Estimates, from a fitted model

Columns: ML-estimated energy gap [electronvolts]; ML-estimated formation enthalpy [eV/atom]
Te0.0042N0.9958, 6.7 0.16
Rb2SnBr5.73I0.27, 2.5 -1.42
Li0.58Na1.42S, 3.7 -1.36
As1 La1 Se1 Zn1, 1.0 -1.35
C(GeO2)2, 4.3 -1.52
HgI0.7Cl0.3, 2.5 -0.40
Br2 Fe1 Zn1, 2.8 -0.79
Si0.1993Sn0.7973Te, 0.46 -0.28
YbV1.75P0.25BiO8, 2.8 -2.60
Sn1.01In0.02Te, 0.24 -0.30
La1.68Ba0.32NiO4.08 [I4/mmm], 3.0 -2.93
Bi2Si0.48Zr0.52O5, 3.5 -2.12
In0.85Ni0.15TaO4, 4.4 -2.61
Ni2MoSO7, 2.7 -1.54
Cr4 Ni1 Sc1 Se8, 0.57 -0.87
Ce1 Er1 Te3, 0.67 -1.61
Ga1.95Li0.05S2.95, 3.1 -1.04
Bi1 Dy4 Ga1 S9, 2.0 -1.72
SiNF, 6.9 -2.20
La4AlSbS9, 2.3 -1.92
Cs0.85K0.15F, 9.6 -2.88
Bi2Se0.92Te2.08, 0.25 -0.20
Cu3 F4 O5 Pb2, 2.1 -1.30
Sm4S3O12, 5.6 -2.83